ScAlSb6Se12 (C2/c)
functional: ML-r2SCAN+rVV10
mean κ_lat at 300 K with no phonon–isotope scattering (r2SCAN phonon BTE): 0.87 W/mK

triclinic ordered K₀.₅Na₀.₅Sn₀.₅Si₁.₅As₃ (P-1)
functional: ML-r2SCAN meta-GGA
mean κ_lat at 300 K with no phonon–isotope scattering (r2SCAN phonon BTE): 0.66 W/mK

orthorhombic Ca₃InAs₃ (Pnma), at T = 300 K
functional: ML-r2SCAN meta-GGA
κ_L (isotopically pure): 1.60 W/mK

Na8SO6 (P3m1), at 300 K
functional: ML-r2SCAN+rVV10
κ_L (isotopically pure): 2.48 W/mK

rhombohedral Nd₃YO₆ (R-3)
functional: ML-r2SCAN meta-GGA
mean κ_lat at 300 K with no phonon–isotope scattering (r2SCAN phonon BTE): 9.7 W/mK

orthorhombic BaGa₂B₂S₇ (Cmcm)
functional: ML-r2SCAN meta-GGA
mean κ_lat at 300 K with no phonon–isotope scattering (r2SCAN phonon BTE): 2.27 W/mK

cubic ordered Ga₀.₂₅In₀.₇₅P (P-43m), at T = 300 K
functional: ML-r2SCAN meta-GGA
κ_L (isotopically pure): 51 W/mK

NaSmMgWO6 (P42/mnm), at 300 K
functional: ML-r2SCAN+U
κ_L (isotopically pure): 3.3 W/mK